Surrogate-model predictions

| Crystal | Functional | Remark | Work of separation W_sep [J/m^2] |
|---|---|---|---|
| boron subphosphide (10-11)/barium stannate (110) stack | ML-predicted r2SCAN+rVV10 | - | 2.8 |
| Mo₃B₂ (110)/BaPd (010) stack | ML-predicted r2SCAN+rVV10 | - | 1.8 |
| barium (110)/sodium chloride (110) (rock salt structure) | ML-predicted r2SCAN+rVV10 | this method failed a lab check: a work of adhesion's change between two substrates | 0.5 |
| CuAu (101)/potassium bromide (001) (rock salt structure) | ML-predicted r2SCAN+rVV10 | this method failed a lab check: a work of adhesion's change between two substrates | 0.5 |
| Fd-3m SrPd2(111) on P-62m Pd2Si(0001) | ML-predicted r2SCAN+rVV10 | - | 2.3 |
| HoHg (111)/yttrium hexaboride (111) stack | ML-predicted r2SCAN+rVV10 | - | 2 |
| I-42d AgInS2(101) on I-42d CdSiAs2(101) | ML-predicted r2SCAN+rVV10 | - | 0.6 |
| thorium monoselenide (100)/barium calcium tungstate (001) stack | ML-predicted r2SCAN+rVV10 | this method failed a lab check: work of separation | 1.7 |
| palladium monosilicide (111)/holmium (10-11) stack | ML-predicted r2SCAN+rVV10 | - | 3.6 |
| thallium (0001)/dihafnium silicide (211) stack | ML-predicted r2SCAN+rVV10 | - | 1.8 |
| I4/mcm CsN3(110) on R-3m TlBiTe2(0001) | ML-predicted r2SCAN+rVV10 | - | 0.2 |
| Ti₂GaN (0001)/LaPt₂ (110) stack | ML-predicted r2SCAN+rVV10 | - | 4 |
| LaMg (110)/Ta₄AlC₃ (0001) stack | ML-predicted r2SCAN+rVV10 | - | 2.9 |
| Co₂MnSi (111)/cubic copper(I) iodide (110) stack | ML-predicted r2SCAN+rVV10 | this method failed a lab check: work of separation | 1.6 |
| neodymium gallate (001)/sodium bifluoride (11-20) stack | ML-predicted r2SCAN+rVV10 | - | 1.1 |
| silica (001) [I-42d]/potassium tetrachloropalladate(II) (001) stack | ML-predicted r2SCAN+rVV10 | - | 0.7 |
| Fm-3m Pt(100) on Fd-3m LaPt2(111) | ML-predicted r2SCAN+rVV10 | - | 4.4 |
| magnesium sulfide (100)/germanium monosulfide (001) stack | ML-predicted r2SCAN+rVV10 | - | 0.3 |
| YNi₂ (111)/scandium dodecaboride (111) stack | ML-predicted r2SCAN+rVV10 | - | 5.5 |
| PdHg (101)/pentatantalum trisilicide (110) stack | ML-predicted r2SCAN+rVV10 | - | 3.2 |
| Pd₃Te₂ (021)/LuMg (110) stack | ML-predicted r2SCAN+rVV10 | - | 3 |
| LaPb₃ (111)/palladium thiophosphate (0001) stack | ML-predicted r2SCAN+rVV10 | this method failed a lab check: work of separation | 0.4 |
| thallium (0001)/iridium oxide (100) (rutile structure) | ML-predicted r2SCAN+rVV10 | this method has passed no lab check, and failed one on pairs that react | 1.6 |
| cadmium (0001)/lithium phosphate (110) (lithiophosphate structure) | ML-predicted r2SCAN+rVV10 | this method failed a lab check: a work of adhesion's change between two substrates | 0.4 |
| barium (110)/zirconia (110) (polar orthorhombic hafnia structure) | ML-predicted r2SCAN+rVV10 | this method failed a lab check: a work of adhesion's change between two substrates | 1.2 |
| hafnium (0001)/lanthanum gallate (010) (orthorhombic perovskite structure) | ML-predicted r2SCAN+rVV10 | this method failed a lab check: a work of adhesion's change between two substrates | 4 |
| tricalcium tungstate (10-1)/boron arsenide (110) stack | ML-predicted r2SCAN+rVV10 | - | 1.5 |
| CuPd (110)/sodium tantalate (010) (orthorhombic perovskite structure) | ML-predicted r2SCAN+rVV10 | this method failed a lab check: a work of adhesion's change between two substrates | 0.7 |
| copper (111)/Sr-terminated SrVO₃ (001) (cubic perovskite structure) | ML-predicted r2SCAN+rVV10 | this method has passed no lab check, and failed one on pairs that react | 1 |
| P-3m1 PtSe2(0001) on I4/mmm Ca4As2O(001) | ML-predicted r2SCAN+rVV10 | this method failed a lab check: work of separation | 0.7 |
| Rb₂P₃ (001)/lithium hexafluorozirconate (10-10) stack | ML-predicted r2SCAN+rVV10 | - | 0.2 |
| zirconium diboride (10-11)/ruthenium (0001) stack | ML-predicted r2SCAN+rVV10 | - | 4.8 |